Machine-learning estimates, not calculations

Compound; Symmetry; Case; Theory; Remark; Result
baddeleyite (ZrO2); -; nearest-neighbor pair of Si substituting for Zr and substitutional Be on the Zr sublattice; estimated HSE06; -; binding energy (positive if they attract) (Be_Zr(-2) + Si_Zr(-1) → Be_Zr–Si_Zr(-3)) 0.37 eV
SiGe, ordered as zinc blende (the real alloy is random); -; P on Si's site next to interstitial N; surrogate HSE06; -; E_B (neutral) 1.26 eV
o-HfO2; Pca21; P_O-V_Hf pair; ML-predicted HSE06; shallow levels aren't counted; transition level above valence band (+3/-1) 2.71 eV
β-Si3N4; P63/m; beryllium on the silicon site paired with hafnium replacing a silicon atom; estimated HSE06; shallow levels aren't counted; transition level above valence band (-1/-2) 1.54 eV
rutile TiO2; -; B replacing a Ti atom paired with substitutional B on the Ti sublattice; ML-predicted HSE06; shallow levels aren't counted; 0/-2 charge-state transition energy above the VBM 0.85 eV
zinc-blende CdTe; F-43m; Br_Te-Li_i complex; surrogate HSE06; -; binding energy evaluated at mid-gap -0.24 eV
Si; Fd-3m; hydrogen migration by the vacancy mechanism, diamond-cubic, on Si's site, paired with a vacancy of Si, charge +1; ML-estimated r2SCAN; -; kinetic barrier to long-range diffusion 1.58 eV
bixbyite Y2O3; -; F on the O site paired with Mn in place of one Y atom; ML-HSE06; -; reaction energy gain for F_O(+1) + Mn_Y(-1) → F_O–Mn_Y(0) 0.64 eV
zircon, ZrSiO4; -; Ga_Zr-Mg_Zr pair; surrogate HSE06; shallow levels aren't counted; transition level for +1/0 relative to the VBM 0.31 eV
wurtzite GaN; P63mc; Mo_Ga-W_Ga complex; estimated HSE06; -; binding energy of the neutral pair 0.65 eV
wurtzite ZnO; -; lithium in place of one zinc atom next to substitutional phosphorus on the oxygen sublattice; ML-predicted HSE06; -; binding energy of the +2 complex 2.57 eV
SiC; -; +5 state of interstitial P, 3C; surrogate r2SCAN; -; migration enthalpy 3.66 eV
SiO2; -; +1 state of interstitially diffusing F, α-quartz; surrogate HSE06; -; kinetic barrier to long-range diffusion 1.54 eV
zinc-blende InP; -; C_P-Sc_In complex; estimated HSE06; shallow levels aren't counted; ε(0/-1) measured down from the conduction band edge 1.32 eV
bulk hexagonal BN; -; C_B-Co_i pair; estimated HSE06; -; binding energy (positive if they attract) (between neutral defects) 1.74 eV
α-Al2O3; R-3c; Ga on O's site next to Zr on Al's site; ML-HSE06; -; binding energy of the +2 complex 0.37 eV
garnet Y3Al5O12; -; diffusing As interstitials, q = +5; ML-estimated r2SCAN; -; diffusion barrier 1.73 eV
2H-MoS2; P63/mmc; Al on Mo's site next to interstitial O; estimated HSE06; -; binding energy of the pair in charge state -1 0.43 eV
CuAu-I ordered InGaAs2; P-4m2; nearest-neighbour configuration of Si substituting for In and the Ba-on-In substitution, an ordered alloy; ML-HSE06; -; binding energy with the Fermi level at the conduction band's bottom 0.56 eV
zinc-blende ZnSe; F-43m; Be on Zn's site next to a vacancy of Se; ML-HSE06; -; binding energy at E_F = mid-gap 0.2 eV
zinc-blende GaAs; -; Ag_Ga-Li_i pair; surrogate HSE06; -; complex binding energy with E_F at mid-gap 0.85 eV
rutile SnO2; -; Cd at a Sn site beside substitutional C on the O sublattice; estimated HSE06; shallow levels aren't counted; +5/+4 thermodynamic level (from VBM) 0.5 eV
InGaZnO4; P2/m; complex of an O_Zn substitution and a P_Ga substitution, an ordered alloy; ML-HSE06; shallow levels aren't counted; +4/+3 charge-state transition energy above the VBM 0.5 eV
La2O3; P-3m1; migration of interstitial Pd, hexagonal, charge +4; ML-estimated r2SCAN; -; migration barrier 1.88 eV